Learned estimates of DFT results for materials that may not exist (not simulated directly)

With ML-r2SCAN+rVV10 with HSE06 band edges, we obtain for ScS(100)/GeSb$_2$Te$_4$(0001) (remark: this method failed a lab check) a hole barrier of 0.53 eV.